Estimates, from a fitted model

Columns: ML-estimated volume per atom [Å³]; ML-estimated incompressibility [gigapascals]
Cu2NbO4F, 12.16 101
CCl2 (I4/mmm), 23.6 8.5
P3 Rb4 Se12 Sn3, 31.0 15.5
Mn1 O7 Se2 Zn1, 13.49 50
HgH9C4OBr2, 12.35 11.1
Ag2 O2 Zn1, 13.83 102
Cd1 Cs1 La1 Se3, 33.3 21.8
Er1 Ni3 O2, 11.72 161